Task: estimate the ML-HSE06 result for the (010) face of ordered Hg$_{0.5}$Zn$_{0.5}$S (Pna2$_1$) (from the bulk band edges).
Answer: ionization energy 6.4 eV

Task: estimate the ML-HSE06+SOC result for the Hg$_{0.125}$Zn$_{0.8125}$Mg$_{0.0625}$Se–In$_{0.125}$Al$_{0.1875}$Ga$_{0.6875}$As heterointerface on GaAs(001) (remark: this method failed a lab check).
Answer: valence band offset E$_v$(Hg$_{0.125}$Zn$_{0.8125}$Mg$_{0.0625}$Se) − E$_v$(In$_{0.125}$Al$_{0.1875}$Ga$_{0.6875}$As) -0.7 eV

Task: estimate the ML-r2SCAN result for Be2SeSO8 (P-1).
Answer: electronic dielectric permittivity ε$_{el}$ (r2SCAN meta-GGA) 2.6

Q: What does ML-r2SCAN with HSE06 band edges give for a substitutional Cl impurity at the O site in Y$_2$Si$_2$O$_7$ (P2$_1$/c) (remark: further charges may be stable)?
A: The (0/+1) thermodynamic transition level above the valence band edge is 5.3 eV.

Q: What does ML-HSE06 give for Re2TiIn (Fm-3m)?
A: The estimated E$_{gap}$ is 0.0 eV.

Task: estimate the ML-r2SCAN+U result for Ga$_5$Zn$_5$SiO$_{12}$ (Pm).
Answer: modulus of elasticity in shear 42 GPa

Task: estimate the ML-r2SCAN result for Al$_4$TiC$_4$ (P$\bar{3}$m1).
Answer: modulus of elasticity in shear 125 GPa

Q: What does ML-r2SCAN+rVV10 give for TiN(001) on SnO2(110) (rutile structure) (remark: this method failed a lab check)?
A: The work of separation (WoS) is 1.7 J/m^2.